{"formula": "hexagonal MoTe₂(0001)/BaTe₃(101)", "xc": "ML-r2SCAN+rVV10 with HSE06 band edges", "valence offset (film less substrate) [eV]": 0.04}
{"formula": "GaP(110)/MgH₂(110)", "xc": "ML-r2SCAN+rVV10 with HSE06 band edges", "valence offset (film less substrate) [eV]": 2.36}